1. AlZnFe2CuNi14 in P4/nmm, #129: ML-r2SCAN bulk modulus of elasticity 204 GPa
2. Gd2InSe4Cl in C2/m, #12: ML-r²SCAN+rVV10 shifted to the HSE06 gap lowest photon energy with direct absorption coefficient α_dir ≥ 10 μm⁻¹ 2.90 eV
3. CaMnF4 in P2_1/c, #14: ML-r²SCAN+U shifted to the HSE06 gap lowest photon energy with direct absorption coefficient α_dir ≥ 10 μm⁻¹ 8.29 eV
4. YLaPd4Sn2 in P-6m2: ML-r2SCAN reflectance at a wavelength of 650 nm 45.9 %
5. TiTa2O7 in Pa-3, #205: ML-r2SCAN specific heat capacity at constant volume cV (T = 298 K) 0.368 J g⁻¹ K⁻¹
6. Hf6Ti9Nb3Ni2C24 in P4/mmm: ML-r2SCAN DOS(EF) 0.199 per eV per atom
7. Co5Pt in R32, #155: ML-r2SCAN fraction of daylight transmitted by a 10-nm-thick film 15.8 %
8. film of Au3Zn on β-Ga2O3(-201): ML-r²SCAN with HSE06 band edges (remark: this method failed a lab check) hole injection barrier 3.47 eV